Estimated by a model fitted to DFT

Formula	Symmetry	System	Theory	Remark	Result
cubic yttrium(III) oxide	-	nearest-neighbor Ga_O–Ti_Y pair	ML-predicted HSE06	shallow levels aren't counted	transition level ε(-1/0) measured from the VBM 4.29 eV
IGZO	P2/m	nearest-neighbor Coᵢ–Coᵢ pair, atomically ordered alloy	ML-HSE06	shallow levels aren't counted	transition level ε(+2/+3) measured from the VBM 1.53 eV